ML-r2SCAN gives Ni3 O2 Si3 (space group R-3m, no. 166) a Young's modulus of 132 GPa.
ML-r2SCAN gives Fe1 Mn8 S6 (space group P-3m1, no. 164) a spin polarization ratio at the Fermi energy (absolute value) of 1.1 %.
ML-r2SCAN gives Cu3 K1 Te2 (space group C2/m, no. 12) an elastic tensor component C11 of 69 GPa.
ML-r2SCANh, of the electrons alone, at long wavelengths gives As2 Bi1 Ga4 In6 Sb7 (space group P1, no. 1) an optical refractive index of 3.90.
ML-r2SCAN predicts that Ni11 Si5 (space group Pm-3m, no. 221) has a transport spin polarisation of 20 %.
ML-r2SCAN+rVV10 predicts that P63/mmc BN(0001) on P4/nmm SrHCl(001) has a dipole potential step across the interface of -0.25 eV.
ML-r2SCAN+U gives Mg4 Mn2 O24 Sn1 Te3 Ti3 (space group P-1, no. 2) a longitudinal wave speed cL of 6.85 km s⁻¹.
ML-r2SCAN predicts that Br1 Ce1 Cu6 O8 (space group Fm-3m, no. 225) has an elastic tensor component C12 of 120 GPa.
ML-r2SCAN gives Ca2 Cu3 Sn1 (space group Pmm2, no. 25) a Drude plasma energy (maximum over directions) of 5.48 eV.
ML-r2SCAN+rVV10 predicts that amorphous Si–Te–Se (20 at.% Si, 37 at.% Te and 43 at.% Se) (remark: a learned potential made the glass) has a mean coordination number ⟨r⟩ of 2.4.
ML-r2SCAN predicts that C7H6F2 (space group P2_1/c, no. 14) has a r2SCAN band gap before spin-orbit correction of 4.18 eV.
ML-HSEsol predicts that Cu3NbSe2O2 (space group Cmm2) has a mass density of 5.61 g/cc.
ML-HSE06 gives Sr2GaCeSe5 (space group Cmc21) a predicted lowest direct bandgap including spin-orbit interaction of 1.45 eV.
ML-r2SCAN+rVV10 with HSE06 band edges gives F-43m TiNiSn(110) on Pmn21 Cu2CdGeS4(010) a CBO (TiNiSn − Cu2CdGeS4) of -0.50 eV.
ML-r2SCAN predicts that a Ni1 O8 Pu2(010) slab (space group C2/m, no. 12) has a predicted band gap at the surface of 0.92 eV.
ML-r2SCAN gives Nb12AuSn3 (space group Pmmm) a lowest plasma frequency ωp of 2.32 eV.